ML estimates for known or invented materials (not first-principles results)

- cubic Y3Co6Ga2 in Im-3m, no. 229: ML-r2SCAN phonon-limited resistivity at 300 K 107 μΩ cm
- Ca2Cu2Sn3 in Cmcm: ML-r2SCAN phonon-limited resistivity at 300 K 29.7 μΩ cm
- orthorhombic Ho2RuAs6 in Cmmm, no. 65: ML-r2SCAN phonon-limited resistivity at 300 K 43.2 μΩ cm
- cubic TmZr7Sb8 in P213, no. 198: ML-PBEsol + spin-orbit coupling phonon-limited resistivity at 300 K 35.1 μΩ cm